Machine-learning estimates, not calculations

At the estimated r2SCAN+rVV10 level, Pm-3m YPt3(100) deposited on Cmcm NiB(110) shows an ideal work of separation of 3.87 J/m^2.

At the estimated r2SCAN+rVV10 level, Ga(010) on Mo2N(001) (anti-anatase structure) (remark: this method has passed no lab check, and failed one on pairs that react) shows an ideal work of separation of 2.48 J/m^2.